Surrogate-model predictions

Crystal	Symmetry	Case	Functional	Remark	E(+1/0) − E_VBM [eV]
HfO2	Pca21	complex of lithium replacing a hafnium atom and zirconium replacing a hafnium atom	ML-HSE06	shallow levels aren't counted	0.67